Compound & Space group & Case & Functional & Remark & Result \\
\hline
triclinic O6SiV2W & No. 1 & - & ML-r2SCAN+U & without LO-TO splitting & highest phonon wavenumber at q = 0 (without LO–TO splitting) 750 cm⁻¹ \\
orthorhombic CsI3Li2 & No. 63 & - & ML-r2SCAN+rVV10 & - & effective mass of holes 1.68 m₀ \\
Zn0.5Cd0.5Se/Al0.625Ga0.375As0.25Sb0.75 on In0.625Al0.375As(001) & - & - & ML-HSE06+SOC & this method failed a lab check & ΔEc (Al0.625Ga0.375As0.25Sb0.75 relative to Zn0.5Cd0.5Se) 0.92 eV \\
ZnxCd1−xSe (x = 0.375)/In0.4375Al0.1875Ga0.375As heterostructure on a (001) InP substrate & - & - & ML-HSE06+SOC & this method failed a lab check & ΔEc (In0.4375Al0.1875Ga0.375As relative to Zn0.375Cd0.625Se) 0.07 eV \\
Rb2NaLiS2 & Ibam & (141) surface, from the bulk band edges & ML-r2SCAN+rVV10 & - & ionization energy 3.64 eV \\
monoclinic Al15Au2BaRh12Ru3 & No. 14 & - & ML-DFT-r2SCAN & - & ħω_p 3.29 eV \\
trigonal ordered Ba0.5Ca0.5Te & No. 143 & - & ML-r2SCAN+rVV10 & - & formation energy -1.95 eV atom⁻¹ \\
triclinic AlGaIn2P4 & No. 2 & - & ML-DD-RSH-CAM with spin-orbit coupling & - & predicted electronic band gap 2.17 eV \\
AlxGa1−xAs (x = 0.375)/AlN1−xPx (x = 0.25) heterostructure on a (001) GaAs substrate & - & - & ML-HSE06+SOC & this method failed a lab check & ΔEv (Al0.375Ga0.625As relative to AlN0.75P0.25) 1.02 eV \\
tetragonal AlGe2Te2(110) surface & No. 139 & - & ML-DFT-r2SCAN & - & workfunction 4.46 eV \\
monoclinic Pt2Sc2Zn7Zr3 & No. 8 & - & ML-DFT-r2SCAN & - & bulk modulus 118 GPa \\
monoclinic F24Fe6MgMn & No. 11 & - & ML-r2SCAN+U & - & predicted electronic band gap 2.26 eV \\
Cr4GeTe8 & F-43m & - & ML-DFT-r2SCAN & - & intrinsic resistivity at 300 K 100 μΩ-cm \\
triclinic KO8PrS2 & No. 2 & - & ML-DFT-r2SCAN & - & bulk modulus 48.6 GPa \\
monoclinic MoPtTe4 & No. 11 & - & ML-r2SCAN+rVV10 & - & predicted electronic band gap 0.00 eV \\
Hf0.54Ba0.21Si0.2Zr0.05O1.258N0.355 glass & - & - & ML-r2SCAN+rVV10 & a learned potential made the glass & formation energy -3.03 eV atom⁻¹ \\
orthorhombic CaFe5P3 & No. 63 & - & ML-DFT-r2SCAN & - & ħω_p 1.99 eV \\
CrIr3 & I4/mmm & - & ML-DFT-PBEsol & - & intrinsic resistivity at 300 K 10.3 μΩ-cm \\
monoclinic AuMg2Sb & No. 11 & - & ML-DFT-r2SCAN & - & predicted electronic band gap 0.00 eV \\
Ag2CdSiSe2S2 & C2 & P on Si's site, in the growth that favours it most & ML-r2SCAN with HSE06 band edges & further charges may be stable & defect formation energy at mid-gap 0.85 eV \\
cubic PtSbSc & No. 216 & Si(Sb) & ML-DD-RSH-CAM & further charges may be stable & transition level ε(+1/0) measured from the VBM 0.01 eV \\
SrAl2O4 & Cmcm & O vacancy & ML-r2SCAN with HSE06 band edges & further charges may be stable & transition level ε(+1/0) measured from the VBM 4.05 eV \\
β-Co2O3/β-(AlxGa1−x)2O3 (x = 0.75) heterostructure on a (010) β-Al0.75In0.5Ga0.75O3 substrate & - & - & an ML model of a dielectric-dependent hybrid+SOC & this method failed a lab check & ΔEv (β-Co2O3 relative to β-Al1.5Ga0.5O3) 0.25 eV \\
ScGaO3 & Pnma & interstitial Sc, in the growth that favours it most & ML-r2SCAN with HSE06 band edges & further charges may be stable & defect formation energy at mid-gap 5.32 eV \\